# Approximate values from a learned model for known or invented materials

ML-r2SCAN + SOC run on HfKNaBr6 [P-31c] finished: k-linear conduction-band spin-splitting coefficient = 0.0000 eV Å
ML-r2SCAN + SOC run on In12Al4Ir2O15 [Fdd2] finished: k-linear conduction-band spin-splitting coefficient = 0.0668 eV Å
ML-r2SCAN + SOC run on CaBaSi [Pnma] finished: k-linear conduction-band spin-splitting coefficient = 0.0000 eV Å
ML-r2SCAN + SOC run on ZnAl2Te4 [Cc] finished: k-linear conduction-band spin-splitting coefficient = 0.2298 eV Å
ML-r2SCAN + SOC run on SnF2 [Pnma] finished: k-linear conduction-band spin-splitting coefficient = 0.0000 eV Å
ML-r2SCAN + SOC run on RaV2F6 [P-3m1] finished: k-linear conduction-band spin-splitting coefficient = 0.0000 eV Å
ML-r2SCAN + SOC run on In5Rb3TeSe6 [C2/m] finished: k-linear conduction-band spin-splitting coefficient = 0.0000 eV Å
ML-r2SCAN + SOC run on B6UTe12 [R-3] finished: k-linear conduction-band spin-splitting coefficient = 0.0000 eV Å
ML-r2SCAN + SOC run on CsAs3O8 [P21/m] finished: k-linear conduction-band spin-splitting coefficient = 0.0000 eV Å
ML-r2SCAN + SOC run on WRe2Rb3Br12O3 [C2] finished: k-linear conduction-band spin-splitting coefficient = 0.0939 eV Å
ML-r2SCAN + SOC run on C12H12CdN4O5S [P-1] finished: k-linear conduction-band spin-splitting coefficient = 0.0000 eV Å
ML-r2SCAN + SOC run on Na3LiTi2H12O12 [P-3] finished: k-linear conduction-band spin-splitting coefficient = 0.0000 eV Å
ML-r2SCAN + SOC run on AlAgTe2 [P21/c] finished: k-linear conduction-band spin-splitting coefficient = 0.0000 eV Å
ML-r2SCAN + SOC run on C12H13CsO9 [P-1] finished: k-linear conduction-band spin-splitting coefficient = 0.0000 eV Å
ML-r2SCAN + SOC run on CeCd2F8 [I-42m] finished: k-linear conduction-band spin-splitting coefficient = 0.0615 eV Å
ML-r2SCAN + SOC run on MnCuRbS3 [Pnma] finished: k-linear conduction-band spin-splitting coefficient = 0.0000 eV Å